Ta3InC2 (P63/mmc) by ML-r2SCAN → unscreened plasma energy of free electrons 1.93 eV